Machine-learning estimates (not first-principles results):

Calculations on In2SnS (I-42d) with ML-r²SCAN+rVV10 yield a direction-averaged phonon thermal conductivity of the isotopically pure crystal at room temperature from the Boltzmann transport equation with r2SCAN of 4.3 W/(m K). With ML-r²SCAN+U, we obtain for Na4Ni4Bi3IrF24 (P-1, no. 2) (at 300 K) an isotopically pure lattice thermal conductivity of 1.18 W/(m K). With ML-r²SCAN, we obtain for MgZn3(CO3)4 (R-3, no. 148) (at 300 K) an isotopically pure lattice thermal conductivity of 5.3 W/(m K). Calculations on BaZr4(AsO4)6 (R-3, no. 148) (temperature: 300) with ML-r²SCAN yield a direction-averaged phonon thermal conductivity of the isotopically pure crystal at room temperature from the Boltzmann transport equation with r2SCAN of 0.90 W/(m K). Calculations on In14Ga13Sn2P27 (Pm, no. 6) with ML-r²SCAN+rVV10 yield a direction-averaged phonon thermal conductivity of the isotopically pure crystal at room temperature from the Boltzmann transport equation with r2SCAN of 12.6 W/(m K). With ML-r²SCAN+rVV10, we obtain for VWReS6 (P63/m, no. 176) (temperature: 300) a direction-averaged phonon thermal conductivity of the isotopically pure crystal at room temperature from the Boltzmann transport equation with r2SCAN of 52 W/(m K). With ML-r²SCAN, we obtain for rubicline (RbAlSi3O8) (at 300 K) an isotopically pure lattice thermal conductivity of 1.81 W/(m K). With ML-r²SCAN+rVV10, we obtain for GaFr2Sb (I-42d, no. 122) a direction-averaged phonon thermal conductivity of the isotopically pure crystal at room temperature from the Boltzmann transport equation with r2SCAN of 0.311 W/(m K).